Rough figures, taken from calculations and perturbed at random

Within approximate HSE06, one La atom in place of a host Al atom immediately neighbouring Ti substituting for Al in α-Al2O3 in R-3c is found to have a +1/0 charge-state transition energy above the VBM of 4.09 eV.
Within approximate HSE06, the Be_Ga-Ti_Ga pair in beta-Ga2O3 in C2/m is found to have a complex binding energy with E_F at mid-gap of 0.33 eV.
A F_O substitution paired with Nb substituting for Zr in monoclinic ZrO2 was studied in approximate HSE06, where its binding energy of the pair in charge state +1 equals -0.4 eV.
Vacancy-assisted Zr on Ni sites (with V_Ni) in orthorhombic NiSi was studied in approximate r2SCAN, where its rate-limiting migration barrier (along [0 1 0]) equals 1.87 eV.
Within approximate r2SCAN, Si migration by the interstitial mechanism in HfO2 in P21/c (monoclinic, charge +4) is found to have an activation energy for migration (within the (1 0 0) plane) of 2.6 eV.
A vacancy left by a missing Si atom directly beside P on the Si sublattice in zircon-type ZrSiO4 was studied in approximate HSE06 (remark: P_Si–v_Si can rearrange into a lower defect; v_Si can rearrange into a lower defect), where its binding energy (attraction positive) for P_Si(+1) + v_Si(-4) → P_Si–v_Si(-3) equals 1.31 eV.
F on the O site next to a Li_Zn substitution in InGaZnO4 in P2/m (an ordered alloy) was studied in approximate HSE06, where its binding energy for E_F pinned at the valence band's top equals 0.1 eV.
Within approximate HSE06, the Ge-on-Al substitution in the first coordination shell of the Si-on-Al substitution in wurtzite AlN is found to have a 0/-2 charge-state transition energy above the VBM of 5.51 eV.
Within approximate HSE06, a Ge atom occupying a Ga site next to substitutional O on the N sublattice in wurtzite GaN is found to have a thermodynamic charge transition level (+2/0) from the valence band of 2.18 eV.
Within approximate HSE06, the nearest-neighbour configuration of a vacancy left by a missing Ge atom and the Bi_Ge substitutional defect in alpha-Ge is found to have a stabilization energy of the pair in Bi_Ge(+1) + v_Ge(-4) → Bi_Ge–v_Ge(-3) of 1.6 eV.
Zn_Ta–V_Ta pair in Ta in Im-3m (bcc) was studied in approximate r2SCAN, where its activation energy for migration (in all three dimensions) equals 1.15 eV.
Within approximate HSE06, an extra O atom between lattice sites as a nearest neighbour of H at an interstitial site in alpha-quartz SiO2 in P3221 is found to have a binding energy (positive if they attract) (Fermi level at the conduction band's bottom) of -1.15 eV.
Within approximate HSE06, F on the C site next to a Mg atom occupying a Si site in 4H-SiC is found to have a binding energy (positive if they attract) (F_C(+1) + Mg_Si(-2) → F_C–Mg_Si(-1)) of 2.79 eV.
Within approximate HSE06, substitutional aluminum on the lanthanum sublattice next to the lanthanum vacancy in hexagonal La2O3 (remark: the host may rearrange around Al_La–v_La(-1); Al_La–v_La can rearrange into a lower defect; the host may rearrange around v_La(-1)) is found to have a binding energy (positive if they attract) (Al_La(0) + v_La(-1) → Al_La–v_La(-1)) of 0.5 eV.
Within approximate HSE06, Pt on Si's site next to Te on Si's site in diamond cubic Si is found to have a ε(+2/+1) − E_V of 0.09 eV.
P_Si + V_Si complex in NiSi2 (fluorite-type) was studied in approximate r2SCAN, where its diffusion barrier (in all three dimensions) equals 0.68 eV.
Within approximate r2SCAN, Li_i, q = +1 in bixbyite Sc2O3 is found to have a migration enthalpy (in all three dimensions) of 0.56 eV.
Within approximate HSE06, a Cl_S substitution paired with a H_i interstitial in bulk 2H-WS2 is found to have a 0/-1 thermodynamic level (from VBM) of 1.38 eV.
Within approximate HSE06, Sc on the Hf site next to W substituting for Hf in Hf0.5Zr0.5O2 in hafnia's polar orthorhombic form, with Hf and Zr in alternate (001) planes is found to have a transition level above valence band (+1/0) of 3.51 eV.
Within approximate r2SCAN, mobile interstitial Cl in the -1 charge state in GeO2 (rutile) (remark: In r2SCAN a form with the displaced host atom further from the guest, or the host further rearranged, lies up to 0.3 eV below the lowest compact form) is found to have an activation energy for migration (along [0 0 1]) of 0.06 eV.
Substitutional Be on the Al sublattice next to interstitial H in zinc-blende AlAs was studied in approximate HSE06, where its binding energy (positive if they attract) (Be_Al(-1) + H_i(+1) → Be_Al–H_i(0)) equals 0.63 eV.
A vacancy on the O sublattice immediately neighbouring one H atom in an interstitial position in hafnon, HfSiO4 was studied in approximate HSE06, where its transition level above valence band (-2/-3) equals 6.69 eV.
Within approximate HSE06, the B-on-Ga substitution immediately neighbouring B at a site normally held by Ga in zinc-blende GaAs is found to have a binding energy (positive if they attract) (Fermi level at the valence band's top) of 0.03 eV.
Within approximate r2SCAN, vacancy-mediated Hf diffusion in In2O3 in Ia-3 (bixbyite, on In's site, paired with a vacancy of In, charge -2) is found to have a migration barrier (in all three dimensions) of 2.69 eV.
Substitutional C on the N sublattice next to the O vacancy in orthorhombic Si2N2O was studied in approximate HSE06, where its binding energy (positive if they attract) (between neutral defects) equals -0.08 eV.
Within approximate r2SCAN, zirconium hopping via vacancies in TiSi2 in Fddd (C54, on Ti's site, paired with a vacancy of Ti) is found to have a diffusion barrier (in all three dimensions) of 4.11 eV.
The +1 state of H_int in TiO2 in I41/amd (anatase) was studied in approximate r2SCAN, where its hopping barrier for long-range diffusion (within the (0 0 1) plane) equals 0.35 eV.
Within approximate r2SCAN, Pt_W with a neighbouring V_W in bcc W is found to have a migration barrier (in all three dimensions) of 2.34 eV.
Within approximate r2SCAN, the +2 state of interstitial S atoms in orthorhombic YF3 is found to have a migration energy (along [0 1 0]) of 0.65 eV.
Within approximate HSE06, a nearest-neighbor pair of a V_Zn vacancy and P replacing a Te atom in ZnTe in F-43m (remark: P_Te–v_Zn can rearrange into a lower defect) is found to have an energy of the -1/-2 transition above the valence band top of 0.79 eV.
Li substituting for Be paired with a vacant Be site in wurtzite BeO was studied in approximate HSE06 (remark: Li_Be–v_Be can rearrange into a lower defect), where its thermodynamic charge transition level (-1/-2) from the valence band equals 1.87 eV.
The nearest-neighbour pair of B at a site normally held by Si and the O_i defect in beta-Si3N4 in P63/m was studied in approximate HSE06 (remark: B_Si–O_i(0) can rearrange into a lower defect; B_Si–O_i can rearrange into a lower defect), where its transition level above valence band (0/-1) equals 1.56 eV.